Note: every value here is a machine-learned estimate of the named method's result; none was calculated or measured. Some random noise has been added.

Q: What is the surrogate HSE06 binding energy (cost of moving the two defects far apart, all species neutral) for a complex of Na on the Si sublattice and In at a site normally held by Si at nearest-neighbour separation in SiGe? A: about 0.70 eV.
Next is a defect pair in zinc-blende GaAs with substitutional Cr on the Ga site next to one Ti atom in place of a host Ga atom, where surrogate HSE06 puts the association energy (energy released on pairing, with all species neutral) at 0.52 eV.
Note that the surrogate r2SCAN energy of segregation (dopant at the optimal interface site minus dopant in the semiconductor) for one Sb atom in place of a host Ge atom at the interface that Ge(001) forms with V (remark: an idealized interface) is about -1.65 eV.
Here the impurity-modified work of separation for V(110) on Y2O3(110) (bixbyite structure) with N at 8.8 atoms per nm² between them (remark: not checked against measurements) is given by surrogate r2SCAN as about 1.12 J/m2.
If you need the pair binding strength (energy by which the neutral pair lies below its separate neutral constituents) for ZrSiO4 (I41/amd) with one Pd atom in an interstitial position sitting right next to the Li_Zr substitutional defect, surrogate HSE06 gives about 7.4 eV.
For a system consisting of NbGe2 on Si(110) with Sc at an interstitial site at the interface (remark: an idealized interface), the surrogate r2SCAN bulk-to-interface segregation energy is -2.21 eV.
For the Co interstitial at the interface that SiGe(110) forms with Tl (remark: an idealized interface), we find the surrogate r2SCAN segregation energy per dopant atom to be -1.0 eV.
Turning to the Sn_Ge substitutional defect directly beside a single S interstitial in SiGe (F-43m) (remark: all defects neutral), the surrogate HSE06 pairwise binding energy amounts to 0.1 eV.
This section concerns 4H-SiC containing one B atom in an interstitial position and the Sc_i defect as nearest neighbours, whose binding energy (energy released when two neutral defects form a neutral pair) in surrogate HSE06 is 1.5 eV.
In the case of the first-neighbour pair formed by the Ru adatom and an adsorbed Cl atom in monolayer MoS2, the pair binding strength (energy by which the neutral pair lies below its separate neutral constituents) from surrogate HSE06 is about 3.8 eV.
For a system consisting of the Ni(001)/lithium niobate-type LiTaO3(11-20) boundary decorated with a sheet density of 7.4e14 S atoms per cm² (remark: not checked against measurements), the surrogate r2SCAN relaxed separation work (lower of the values for leaving the impurity on the film or on the substrate) is 0.10 J/m2.
With surrogate HSE06, the stepwise interstitial binding energy for interstitial Mn bound to the vacancy-dopant cluster MgV in Si (Fd-3m) (remark: all defects neutral) is 1.9 eV.
With surrogate r2SCAN, the separation energy per unit area (after relaxation, impurity kept on the side that minimizes the energy) for the Rh(001)/AlF3(10-10) (rhombohedral trifluoride structure) boundary decorated with a sheet density of 2.5e14 C atoms per cm² (remark: not checked against measurements) is 0.0 J/m².
Going by surrogate HSE06, the pairwise binding energy for the V_Ti defect directly beside the Br_O substitutional defect in rutile TiO2 (remark: all defects neutral) should be 4.9 eV.
Using surrogate r2SCAN, we find that the segregation energy per atom (most stable interface position minus a position inside the semiconductor) for H at an interstitial site at the interface between Ni3Ge and Si(001) (remark: an idealized interface) is about -0.7 eV.
We report the surrogate r2SCAN+rVV10 separation energy per unit area (after relaxation, impurity kept on the side that minimizes the energy) for the interface between Au(111) and rock salt-type NbC(110) containing 5.0e14 S atoms per square centimetre (remark: this method has passed no lab check, and failed one on pairs that react) as 0.94 J/m².
